About these data: all values are estimated by a machine-learned model of the named method and are neither calculated nor measured. Some random noise has been added.

For the defect in silicon made by adding an interstitial Li atom to the dopant-decorated vacancy Be2V, the interstitial trapping energy (energy before capture minus energy after, neutral charge states throughout) at the estimated HSE06 level of theory is about 1.6 eV.
When the Ta_i defect and one S atom in an interstitial position in adjacent positions in the Si (Fd-3m) lattice (remark: all defects neutral) is treated with estimated HSE06, the pairwise binding energy is 0.95 eV.
Applied to an overlayer of Os(0001) on Pt-ended PtCoO2(0001) (delafossite structure) with H at an areal density of 10.4 nm^-2 at the buried interface (remark: this method has passed no lab check, and failed one on pairs that react), estimated r2SCAN+rVV10 gives the impurity-modified work of separation as 3.1 J/m².
Going by estimated r2SCAN, the best-site segregation energy (interface minus semiconductor interior) for Cr at an interstitial site where CaGe2 meets Si(111) (remark: an idealized interface) should be about -0.58 eV.
Our estimated r2SCAN+rVV10 estimate of the relaxed separation work (lower of the values for leaving the impurity on the film or on the substrate) for the interface between Rh(001) and rutile-type SnO2(110) containing N at an areal density of 9.3 nm^-2 (remark: this method failed a lab check: a work of adhesion's change between two substrates) is 1.1 J/m².
For the binding energy (drop in energy from two distant neutral defects to one neutral pair) for an empty C lattice site in the first coordination shell of one Na atom in place of a host Si atom in 4H-SiC, the estimated HSE06 value is about 5.3 eV.
The predicted binding energy (cost of moving the two defects far apart, all species neutral) for germanium containing a single Sn atom replacing Ge and substitutional P as nearest neighbours, using estimated HSE06, is 0.40 eV.
If you need the neutral-state binding energy for an extra Ta atom between lattice sites adjacent to an interstitial Ni atom in SiGe, estimated HSE06 gives 0.6 eV.
